Estimates, from a fitted model

Columns: ML-estimated forbidden gap [eV]; ML-estimated formation enthalpy [eV per atom]; ML-estimated high-frequency dielectric constant
LiMnTaO4 = 3.21, -2.7, 4.02
Cs5Sb2Cu = 1.30, -0.47, 6.5
TiCo0.5Ni0.5O3 = 2.26, -2.5, 5.0
CsIn0.6W1.4O6 (Fd-3m) = 4.30, -2.2, 3.15
H4CaB6S2 = 4.04, -0.48, 3.86
In6BiTe10 (P3221) = 0.80, -0.38, 9.9
GeV0.86P0.14O4 = 2.50, -2.2, 3.54
LiLaSnS4 (Ama2, no. 40) = 2.58, -1.5, 5.7